# Approximate values from a learned model for possibly hypothetical materials (not first-principles results)

Calculations on the (1 0 1) facet of HoPd2Ge (Pnma) with ML-RPBE yield an adsorption energy of H by RPBE of -0.4 eV.
Calculations on the (01-12) facet of HfTe2 (P-3m1) with ML-RPBE yield an adsorption energy of CO by RPBE of -0.6 eV.